A fitted model's guesses for materials that may not exist

CaFeMn3Cu in P-6m2 was studied in ML-DFT (r2SCAN), where its absorption cross section per unit volume of a small sphere in water from 400 to 700 nm equals 18.3 μm²/μm³.
In1 Ni4 Sn6 in I-42m, tetragonal was studied in ML-DFT (r2SCAN), where its absorption cross section per unit volume of a small sphere in water from 400 to 700 nm equals 13.1 μm²/μm³.
Ta1 V1 in P2_1/m, monoclinic was studied in ML-DFT (r2SCAN), where its absorption cross section per unit volume of a small sphere in water from 400 to 700 nm equals 11.2 μm²/μm³.
N5 Ti4 W1 in I4/m, tetragonal was studied in ML-DFT (r2SCAN), where its absorption cross section per unit volume of a small sphere in water from 400 to 700 nm equals 41.0 μm²/μm³.
Li3Ho4MnSi4 in R3m was studied in ML-DFT (r2SCAN), where its absorption cross section per unit volume of a small sphere in water from 400 to 700 nm equals 14.2 μm²/μm³.
Rh2 Sc1 Zn4 in P4_2/mnm, tetragonal was studied in ML-DFT (r2SCAN), where its absorption cross section per unit volume of a small sphere in water from 400 to 700 nm equals 16.3 μm²/μm³.
Within ML-DFT (r2SCAN), Au1 Ga2 Si6 in P6_3mc, hexagonal is found to have an absorption cross section per unit volume of a small sphere in water from 400 to 700 nm of 6.77 μm²/μm³.
Fe9 Ru21 Sc14 Y1 in R-3m, rhombohedral was studied in ML-DFT (r2SCAN), where its absorption cross section per unit volume of a small sphere in water from 400 to 700 nm equals 11.7 μm²/μm³.
Ba2 Ge5 Y6 Zn16 in C2/m, monoclinic was studied in ML-DFT (r2SCAN), where its absorption cross section per unit volume of a small sphere in water from 400 to 700 nm equals 14.4 μm²/μm³.
Sc1 Zn1 Zr1 in C2/m, monoclinic was studied in ML-DFT (r2SCAN), where its absorption cross section per unit volume of a small sphere in water from 400 to 700 nm equals 15.8 μm²/μm³.
Within ML-DFT (r2SCAN), Ni2PtLi in P4/mmm is found to have an absorption cross section per unit volume of a small sphere in water from 400 to 700 nm of 16.8 μm²/μm³.
Within ML-DFT (r2SCAN), Al1 Cr5 Ir1 Ni5 Zr4 in P4/mmm, tetragonal is found to have an absorption cross section per unit volume of a small sphere in water from 400 to 700 nm of 11.2 μm²/μm³.
Within ML-r2SCAN+rVV10, Np3CaY3Te8 in R-3m is found to have an absorption cross section per unit volume of a small sphere in water from 400 to 700 nm of 10.0 μm²/μm³.
Within ML-r2SCAN+rVV10, As2 Ba4 Bi5 in P2/m, monoclinic is found to have an absorption cross section per unit volume of a small sphere in water from 400 to 700 nm of 21.5 μm²/μm³.
Bi9 Cd1 S6 Zn2 in P2/c, monoclinic was studied in ML-r2SCAN+rVV10, where its absorption cross section per unit volume of a small sphere in water from 400 to 700 nm equals 11.0 μm²/μm³.
Within ML-DFT (r2SCAN), Cu2 In1 Nb1 in P6_3/mmc, hexagonal is found to have an absorption cross section per unit volume of a small sphere in water from 400 to 700 nm of 12.1 μm²/μm³.
La3 Ru4 W12 in P6_3/mmc, hexagonal was studied in ML-DFT (r2SCAN), where its absorption cross section per unit volume of a small sphere in water from 400 to 700 nm equals 9.9 μm²/μm³.
B4 Nb3 W1 in Pm, monoclinic was studied in ML-DFT (r2SCAN), where its absorption cross section per unit volume of a small sphere in water from 400 to 700 nm equals 12.8 μm²/μm³.
Au12 Ge1 La3 Sn3 Y1 in Cmc2_1, orthorhombic was studied in ML-DFT (r2SCAN), where its absorption cross section per unit volume of a small sphere in water from 400 to 700 nm equals 18.5 μm²/μm³.
Ag2 Ga1 Ir1 in P2_1/m, monoclinic was studied in ML-DFT (r2SCAN), where its absorption cross section per unit volume of a small sphere in water from 400 to 700 nm equals 18.5 μm²/μm³.
Within ML-r2SCAN+rVV10, Sb3 Sr2 Zn1 in Pmm2, orthorhombic is found to have an absorption cross section per unit volume of a small sphere in water from 400 to 700 nm of 13.7 μm²/μm³.
Within ML-DFT (r2SCAN), Al8 Co3 Cr1 U1 in P-3m1, trigonal is found to have an absorption cross section per unit volume of a small sphere in water from 400 to 700 nm of 13.0 μm²/μm³.
Within ML-DFT (r2SCAN), Co4 Sc1 Ti3 in P4/mmm, tetragonal is found to have an absorption cross section per unit volume of a small sphere in water from 400 to 700 nm of 8.38 μm²/μm³.
Within ML-DFT (r2SCAN), Pt9 Sb1 Zn2 in P4/mmm, tetragonal is found to have an absorption cross section per unit volume of a small sphere in water from 400 to 700 nm of 10.1 μm²/μm³.